Machine-learning estimates for materials that may not exist.

## GaAs0.375Sb0.625/Al0.125Ga0.875As0.3125Sb0.6875 on GaSb(001)
ML-HSE06+SOC results
estimated bandgap of Al0.125Ga0.875As0.3125Sb0.6875: 0.47 eV

## In0.375Al0.5Ga0.125P/GaAs0.625P0.375 on GaAs(001)
ML-HSE06+SOC results
estimated bandgap of GaAs0.625P0.375: 1.6 eV

## MgS1−xTex (x = 0.8125)/HgxCd1−xTe (x = 0.625) on a (001) GaSb substrate
ML-HSE06+SOC results
estimated bandgap of Hg0.625Cd0.375Te: 0.24 eV

## Si0.125Ge0.875/In0.125Al0.875As on Si0.75Ge0.25(001)
ML-HSE06+SOC results
estimated bandgap of In0.125Al0.875As: 1.5 eV

## Si0.78125Ge0.1875Sn0.03125/Ge on a (001) Si0.78125Ge0.21875 substrate
ML-HSE06+SOC results
estimated bandgap of Ge: 0.55 eV

## Al0.875Ga0.125Sb/In0.6875Ga0.3125As0.4375Sb0.5625 on InAs(110)
ML-HSE06+SOC results
estimated bandgap of In0.6875Ga0.3125As0.4375Sb0.5625: 0.17 eV

## Hg0.375Cd0.0625Mg0.5625S/Hg0.375Cd0.625S0.0625Se0.9375 on a (001) InP substrate
ML-HSE06+SOC results
estimated bandgap of Hg0.375Cd0.625S0.0625Se0.9375: 0.7 eV

## GaAs1−xPx (x = 0.0625)/ZnxMg1−xSe (x = 0.375) on a (001) GaAs substrate
ML-HSE06+SOC results
estimated bandgap of Zn0.375Mg0.625Se: 2.9 eV

## Hg0.6875Zn0.3125S0.5Te0.5/AlAs0.6875Sb0.3125 on InP(001)
ML-HSE06+SOC results
estimated bandgap of AlAs0.6875Sb0.3125: 1.5 eV

## Si0.25Ge0.6875Sn0.0625/In0.375Ga0.625As on Si(001)
ML-HSE06+SOC results
estimated bandgap of In0.375Ga0.625As: 0.61 eV

## InAs1−xPx (x = 0.875)/GaAs1−xPx (x = 0.75) on a (001) GaSb substrate
ML-HSE06+SOC results
estimated bandgap of GaAs0.25P0.75: 0.36 eV

## AlxGa1−xP (x = 0.6875)/AlAs on a (001) GaAs substrate
ML-HSE06+SOC results
estimated bandgap of AlAs: 2.0 eV

## AlxGa1−xAs (x = 0.25)/In0.25Al0.3125Ga0.4375As on a (001) GaAs substrate
ML-HSE06+SOC results
estimated bandgap of In0.25Al0.3125Ga0.4375As: 1.5 eV

## GaN/In0.125Al0.8125Ga0.0625N on a (0001) Mg0.0625Zn0.9375O substrate
ML-HSE06+SOC results
estimated bandgap of In0.125Al0.8125Ga0.0625N: 4.0 eV

## In0.625Ga0.375Sb/Hg0.25Zn0.75Te on In0.1875Al0.8125Sb(001)
ML-HSE06+SOC results
estimated bandgap of Hg0.25Zn0.75Te: 1.2 eV

## CdTe/Hg0.5Zn0.25Mg0.25Te on a (001) CdTe substrate
ML-HSE06+SOC results
estimated bandgap of Hg0.5Zn0.25Mg0.25Te: 0.8 eV